Surrogate-model predictions

| crystal | functional | remark | work of separation [J/m²] |
|---|---|---|---|
| tetragonal TmOI(001)/tetragonal Ba₂CaWO₆(001) junction | ML-r2SCAN+rVV10 | - | 0.36 |
| cubic YPd₃(100)/tetragonal Bi₂O₂Se(103) junction | ML-r2SCAN+rVV10 | this method failed a lab check: work of separation | 2.15 |
| hexagonal ZrNi₃(0001)/monoclinic TaSb₂(001) junction | ML-r2SCAN+rVV10 | - | 3.42 |
| tetragonal FePt(001)/cubic ZnSe(110) junction | ML-r2SCAN+rVV10 | this method failed a lab check: work of separation | 1.85 |
| cubic VN(100)/rhombohedral PtTe(0001) junction | ML-r2SCAN+rVV10 | - | 0.89 |
| hexagonal PdTe(0001)/Td-WTe₂(001) junction | ML-r2SCAN+rVV10 | - | 0.88 |
| hexagonal ZnO(101̄0)/tetragonal BaTiO₃(100) junction | ML-r2SCAN+rVV10 | - | 1.53 |
| vacancy-ordered double perovskite Cs₂ZrCl₆(110)/rhombohedral SrZrN₂(101̄4) junction | ML-r2SCAN+rVV10 | - | 0.25 |
| α-V₃S(110)/cubic GaN(110) junction | ML-r2SCAN+rVV10 | this method failed a lab check: work of separation | 2.53 |
| orthorhombic SnS(100)/orthorhombic V₂MoO₈(010) junction | ML-r2SCAN+rVV10 | - | 0.77 |
| Pbcn Rh2O3(010) on R3c BiAlO3(11-20) | ML-r2SCAN+rVV10 | - | 2.96 |
| cubic BaTe(100)/tetragonal SnO₂(100) junction | ML-r2SCAN+rVV10 | - | 0.83 |
| orthorhombic Nb₂C(011)/cubic Ti₂C(111) junction | ML-r2SCAN+rVV10 | - | 4.13 |
| tetragonal Mo₅Si₃(101)/rhombohedral MgPdF₆(011̄2) junction | ML-r2SCAN+rVV10 | this method failed a lab check: work of separation | 3.75 |
| tetragonal NbPd₃(101)/cubic ZrN(100) junction | ML-r2SCAN+rVV10 | - | 3.18 |
| tetragonal MnPd(110)/tetragonal CuGaS₂(110) junction | ML-r2SCAN+rVV10 | this method failed a lab check: work of separation | 1.51 |
| Nb(110) coating on TaSi₂(101̄1) | ML-r2SCAN+rVV10 | this method has passed no lab check, and failed one on pairs that react | 4.01 |
| Pa-3 MgTe2(100) on I4/mcm KInTe2(110) | ML-r2SCAN+rVV10 | - | 0.33 |
| MAX-phase Zr₂InN(0001)/cubic CoAl₂O₄(111) junction | ML-r2SCAN+rVV10 | this method failed a lab check: work of separation | 2.45 |
| tetragonal FePt(001)/hexagonal YGa₂(0001) junction | ML-r2SCAN+rVV10 | - | 3.63 |
| antiperovskite Ti₃InN(100)/cubic SnF₃(100) junction | ML-r2SCAN+rVV10 | this method failed a lab check: work of separation | 3.24 |
| orthorhombic LaRh(010)/tetragonal W₂B(101) junction | ML-r2SCAN+rVV10 | - | 2.82 |
| orthorhombic PtF₄(010)/tetragonal HgCdTe₂(001) [zincblende (100)] junction | ML-r2SCAN+rVV10 | - | 0.51 |
| cubic SnTe(110)/cubic NaCl(110) junction | ML-r2SCAN+rVV10 | - | 0.26 |
| hexagonal WC(101̄1)/α-GaGeTe(0001) junction | ML-r2SCAN+rVV10 | this method failed a lab check: work of separation | 1.14 |
| Pm-3m TbZn(100) on I4/m Hf5Te4(110) | ML-r2SCAN+rVV10 | - | 1.92 |
| tetragonal CuAl₂(110)/cubic TiNiSn(110) junction | ML-r2SCAN+rVV10 | this method failed a lab check: work of separation | 2.77 |
| cubic KMgF₃(110)/rhombohedral KLuS₂(101̄4) junction | ML-r2SCAN+rVV10 | - | 0.74 |
| orthorhombic ZrTe₅(010)/tetragonal Ca₄As₂O(101) junction | ML-r2SCAN+rVV10 | this method failed a lab check: work of separation | 0.59 |
| W(110) coating on CaTiO₃(100) | ML-r2SCAN+rVV10 | this method failed a lab check: a work of adhesion's change between two substrates | 1.96 |
| P42/mnm SnO2(100) on Fm-3m CeO2(111) | ML-r2SCAN+rVV10 | - | 1.5 |
| Fm-3m PbS(110) on R-3m KHoS2(10-14) | ML-r2SCAN+rVV10 | - | 0.55 |